# Properties predicted by machine learning for possibly hypothetical materials (not calculations)

formula & space group & case & method & diffusion barrier [eV] \\
\hline
ZrSiS₄ & I4₁/a & diffusion of interstitial zirconium, ion charge: 4, path: the easiest & ML-r2SCAN on a learned potential's paths & 1.78 \\